formula  symmetry  functional  remark  result
InSe(0001) [P6_3/mmc]/SiO2(101) [I-42d]  -  ML-r²SCAN+rVV10 with HSE06 band edges  -  valence band discontinuity ΔEv (positive if higher in InSe) 3.8 eV
Ga–Al–Se glass (40 at.% Ga, 22 at.% Al and 38 at.% Se)  -  ML-r²SCAN with HSE06's shift  a learned potential made the glass; this method failed a lab check  predicted Tauc bandgap Eg 1.4 eV
β-Al0.25In0.25Ga1.5O3/β-AlGaO3 on β-Al1.25In0.25Ga0.5O3(010)  -  an ML model of a dielectric-dependent hybrid + SOC  this method failed a lab check  valence band discontinuity ΔEv (positive if higher in β-Al0.25In0.25Ga1.5O3) 0.0 eV
hexagonal Gd3BeNdO7  P6_3, no. 173  ML-r2SCAN  -  modulus of rigidity 65 GPa
PtTe2Br  C2/m  ML-r²SCAN+rVV10  -  predicted band gap 0.0 eV
tetragonal Lu6Bi2Te3SO8  I4/mmm, no. 139  ML-r2SCAN  -  high-frequency dielectric constant 9
orthorhombic SrCa2S3(103) surface  Immm, no. 71  ML-r2SCAN  -  ionisation energy 4.8 eV
Zn–As–Te glass (14 at.% Zn, 68 at.% As and 18 at.% Te)  -  ML-r²SCAN+rVV10  a learned potential made the glass  E_form 0.0 eV atom⁻¹